At the ML-r2SCAN level, Al₄Ag₄Se₃S₃O₂ [C2, No. 5] (at 300 K) shows a median phonon group velocity (heat-carrying modes) of 1.5 km/s.
According to ML-r2SCAN with HSE06 band edges, the ZrIr₂/CdTe(001) contact (remark: this method failed a lab check) has a Schottky barrier height for holes of 0.8 eV.
At the ML-r2SCAN level, Pt₃Ga₄ [C2/m, No. 12] shows a v_l of 3.8 km/s.
According to ML-r2SCAN+rVV10, Pr₃CF₅ [P-1, No. 2] has a ΔE to next CB of 0.3 eV.